ML-HSE06 with spin–orbit coupling gives an Al₀.₁₂₅Ga₀.₈₇₅As/AlP heterostructure on a (001) GaAs substrate (remark: this method failed a lab check) an electron barrier from the first layer into the second of -0.42 eV.
ML-HSE06 with spin–orbit coupling predicts that Al0.5Ga0.5Sb/InP0.625Sb0.375 on GaAs(001) (remark: this method failed a lab check) has an electron barrier from the first layer into the second of -0.32 eV.
ML-HSE06 with spin–orbit coupling gives a GaAs₀.₅P₀.₅/AlAs₀.₅P₀.₅ heterostructure on a (001) GaP₀.₅Sb₀.₅ substrate (remark: this method failed a lab check) an electron barrier from the first layer into the second of -0.24 eV.
ML-HSE06 with spin–orbit coupling gives CdS0.75Te0.25/Hg0.4375Cd0.0625Mg0.5S0.8125Se0.125Te0.0625 on Si0.93Ge0.07(110) (remark: this method failed a lab check) an electron barrier from the first layer into the second of 0.01 eV.
ML-HSE06 with spin–orbit coupling gives In0.25Al0.4375Ga0.3125As/Hg0.1875Mg0.8125Se on AlP0.3125Sb0.6875(001) (remark: this method failed a lab check) an electron barrier from the first layer into the second of -0.01 eV.
ML-HSE06 with spin–orbit coupling gives GaAs0.625P0.375/In0.8125Al0.1875As0.75P0.25 on In0.25Al0.75As(001) (remark: this method failed a lab check) an electron barrier from the first layer into the second of -0.30 eV.
ML-HSE06 with spin–orbit coupling predicts that an In₀.₈₇₅Al₀.₁₂₅P₀.₂₅Sb₀.₇₅/Al₀.₈₁₂₅Ga₀.₁₈₇₅As₀.₀₆₂₅Sb₀.₉₃₇₅ heterostructure on a (001) GaSb substrate (remark: this method failed a lab check) has an electron barrier from the first layer into the second of 0.71 eV.
ML-HSE06 with spin–orbit coupling predicts that a Zn₀.₅₆₂₅Mg₀.₄₃₇₅Te/AlSb heterostructure on a (001) InAs substrate (remark: this method failed a lab check) has an electron barrier from the first layer into the second of -0.15 eV.
ML-HSE06 with spin–orbit coupling gives an In₀.₈₁₂₅Al₀.₁₈₇₅As/In₀.₂₅Al₀.₇₅As₀.₄₃₇₅Sb₀.₅₆₂₅ heterostructure on a (110) InAs substrate (remark: this method failed a lab check) an electron barrier from the first layer into the second of 1.04 eV.
ML-HSE06 with spin–orbit coupling predicts that an In₀.₉₃₇₅Ga₀.₀₆₂₅As/In₀.₇₅Al₀.₂₅As₀.₅Sb₀.₅ heterostructure on a (001) InAs substrate (remark: this method failed a lab check) has an electron barrier from the first layer into the second of 0.61 eV.
ML-HSE06 with spin–orbit coupling predicts that an In₀.₈₇₅Ga₀.₁₂₅As₀.₇₅Sb₀.₂₅/In₀.₈₁₂₅Ga₀.₁₈₇₅As heterostructure on a (001) In₀.₂₅Al₀.₇₅Sb substrate (remark: this method failed a lab check) has an electron barrier from the first layer into the second of -0.06 eV.
ML-HSE06 with spin–orbit coupling predicts that In0.375Al0.4375Ga0.1875As/In0.25Al0.75As0.5625Sb0.4375 on GaAs(001) (remark: this method failed a lab check) has an electron barrier from the first layer into the second of 0.01 eV.